triclinic Ga2Tl2SiO4 in P-1, triclinic
functional: ML-DFT-r2SCAN
vibrational free energy at 1000 K: -331 meV per atom

SrMgAu2Ge in I-4m2
functional: ML-DFT-r2SCAN
intensity reflection coefficient at 450 nm: 55.9 %

Cr2Rh2W in R-3m
functional: ML-DFT-r2SCAN
log-log slope of magnetic moment versus volume: 2.39

cubic Fe5Ge2BRh in F-43m, cubic
functional: ML-DFT-r2SCAN
mean interband ε″ (800–2500 nm): 37.2